Calculated results with some random noise added

Within approximate HSE06 hybrid DFT, a pair made of carbon on the silicon site and a hydrogen interstitial defect in β-SiC is found to have a binding energy E_b (positive = bound) for (C_Si-H_i)[0] formed from C_Si[0] + H_i[+] + e⁻ of 2.41 eV.

Within approximate HSE06 hybrid DFT, a pair made of substitutional nitrogen on the oxygen site and substitutional titanium on the hafnium site in baddeleyite-type HfO2 is found to have a binding energy E_b (positive = bound) for (N_O-Ti_Hf)[3-] formed from N_O[-] + Ti_Hf[2-] of -0.65 eV.

A pair made of substitutional beryllium on the aluminum site and substitutional magnesium on the aluminum site in wurtzite AlN was studied in approximate HSE06 hybrid DFT, where its binding energy E_b (positive = bound) for (Be_Al-Mg_Al)[2-] formed from Be_Al[-] + Mg_Al[-] equals -0.53 eV.

Au migration by the interstitial mechanism in ZrO2 in P21/c (monoclinic, charge +3) was studied in approximate r2SCAN meta-GGA, where its ΔE_m for migration in the (1 0 0) plane equals 3.37 eV.

Within approximate HSE06 hybrid DFT, a pair made of substitutional nitrogen on the oxygen site and substitutional yttrium on the aluminum site in alpha-Al2O3 (remark: the host may rearrange around N_O–Y_Al(+3)) is found to have a binding energy E_b (positive = bound) for (N_O-Y_Al)[3+] formed from N_O[3+] + Y_Al[0] of 0.59 eV.

Within approximate HSE06 hybrid DFT, In on Zn's site next to Li on Zn's site in zinc-blende ZnSe in F-43m is found to have a binding energy E_b (positive = bound) for n-type limit, E_F = E_c of 0.34 eV.

Zn migration by the interstitial mechanism in LiTaO3 in R3c (rhombohedral, charge +2) was studied in approximate r2SCAN meta-GGA, where its ΔE_m for migration in the (0 0 1) plane equals 2.06 eV.

As on Ge's site next to F on O's site in rutile GeO2 in P42/mnm was studied in approximate HSE06 hybrid DFT, where its binding energy E_b (positive = bound) for (As_Ge-F_O)[2+] formed from As_Ge[+] + F_O[+] equals -0.9 eV.

Zn migration by the vacancy mechanism in GaN in P63mc (wurtzite, on Ga's site, paired with a vacancy of Ga, charge -4) was studied in approximate r2SCAN meta-GGA (remark: The guest and the vacancy have formal charges of one sign, so they may repel, and be kept together only by the definition), where its ΔE_m for migration in the (0 0 1) plane equals 1.89 eV.

A vacant yttrium site in cubic Y2O3 in Ia-3, no. 206 was studied in approximate HSE06 hybrid DFT (remark: the host may rearrange around v_Y(+2); the host may rearrange around v_Y(+1); a lower state of v_Y(+2) may be missing), where its (2+/+) level relative to the valence band maximum equals 0.77 eV.

Within approximate HSE06 hybrid DFT, a pair made of substitutional silicon on the aluminum site and a vacant oxygen site in rhombohedral AlLaO3 in R-3c, no. 167 is found to have a binding energy E_b (positive = bound) for (Si_Al-Va_O)[2+] formed from Si_Al[+] + Va_O[+] of -0.11 eV.

Within approximate HSE06 hybrid DFT, substitutional molybdenum on the gallium site in beta-Ga2O3 in C2/m, no. 12 is found to have a (3+/2+) level relative to the valence band maximum of 1.83 eV.

Within approximate r2SCAN meta-GGA, silver diffusing interstitially in zinc blende BN (1+ charge state) is found to have a 3D migration barrier of 1.34 eV.

Within approximate HSE06 hybrid DFT, a pair made of substitutional gallium and substitutional selenium in diamond cubic Si is found to have a (+/0) level's depth below the conduction band minimum of 0.31 eV.

S on O's site next to interstitial Cu in alpha-quartz SiO2 in P3221 was studied in approximate HSE06 hybrid DFT (remark: the host may rearrange around S_O–Cu_i(-1); the host may rearrange around Cu_i(-1)), where its binding energy E_b (positive = bound) for n-type limit, E_F = E_c equals 0.63 eV.

Within approximate HSE06 hybrid DFT, a pair made of substitutional gallium on the hafnium site and a vacant oxygen site in ordered Hf0.5Zr0.5O2 in Pc, no. 7 (an ordered alloy) is found to have a (2+/+) level relative to the valence band maximum of 0.16 eV.